Properties predicted by machine learning for possibly hypothetical materials (not first-principles results)

Calculations on Ag-site vanadium in Ag₂Y₂Se₃S (C2) (in the growth that favours it most) with ML-r²SCAN+rVV10 with HSE06 band edges (remark: further charges may be stable) yield a midgap formation energy of 1.5 eV.

With ML-HSE06 + SOC, we obtain for the junction between Al₀.₅₆₂₅Ga₀.₄₃₇₅As₀.₃₁₂₅P₀.₆₈₇₅ and In₀.₆₈₇₅Al₀.₃₁₂₅As, coherently strained to (110)-oriented GaSb (remark: this method failed a lab check) a conduction band offset (In₀.₆₈₇₅Al₀.₃₁₂₅As relative to Al₀.₅₆₂₅Ga₀.₄₃₇₅As₀.₃₁₂₅P₀.₆₈₇₅) of -0.1 eV.

Calculations on Ba₂CaLa₂Ge₂Te₅ (R3̄m) with ML-HSE06 yield a clamped-ion dielectric permittivity ε(∞) of 9.

Calculations on amorphous La₁₆.₈Te₁₄.₃Ti₂.₉Ga₂.₆O₆₃.₄ with ML-r²SCAN+rVV10 (remark: a learned potential made the glass) yield a ρ of 5.6 g/cm³.

Calculations on palladium monogermanide/germanium (001) with ML-r²SCAN with HSE06 band edges (remark: this method failed a lab check) yield an n-type barrier height of 0.7 eV.

With ML-r2SCAN, we obtain for BaBe₂P₂ (P3̄m1) a formation energy per atom of -0.7 eV per atom.

Calculations on FeCo₂Ga/zinc oxide (0001̄) with ML-r²SCAN with HSE06 band edges (remark: this method failed a lab check) yield an n-type barrier height of 0.0 eV.

With ML-HSE06 + SOC, we obtain for Cd0.75Mg0.25S/ZnS0.125Se0.875 on Ge(110) (remark: this method failed a lab check) a valence band offset (Cd₀.₇₅Mg₀.₂₅S relative to ZnS₀.₁₂₅Se₀.₈₇₅) of -0.6 eV.

Calculations on a (130)-oriented MgInSbTe surface (Pmn2₁) with ML-r²SCAN+rVV10 yield an ionization potential (IP) of 5.3 eV.

Calculations on a-Al₀.₅Y₀.₅O₁.₂₉N₀.₁₄ on indium arsenide with ML-r²SCAN with hybrid band edges (remark: a learned potential made the glass; this method failed a lab check) yield an electron injection barrier of 3.3 eV.

Calculations on Ca2Ta2O7 (C2/m) with ML-r2SCAN yield an effective mass of holes of 2.9 mₑ.

Calculations on MgAu/AlGaN₂ (0001̄) with ML-r2SCAN yield an interfacial energy per unit area (γ_int) of 1.5 J/m^2.

With ML-evGW0, we obtain for SrCaCuScO₃S (P4/nmm) an estimated VBM–CBM gap of 3.4 eV.

Calculations on amorphous AsTeSe (atomic ratio As:Te:Se = 9:37:54) with ML-r²SCAN with HSE06's shift (remark: a learned potential made the glass; this method failed a lab check) yield an estimated Tauc band gap of 0.8 eV.

Calculations on S-site F in CuZn₃InS₅ (P1) (in the growth that favours it most) with ML-r²SCAN with HSE06 band edges (remark: further charges may be stable) yield a midgap formation energy of 1.2 eV.

With ML-r2SCAN, we obtain for Rh₂Ni₂Sc₁₅ (R3̄m) an estimated VBM–CBM gap of 0.0 eV.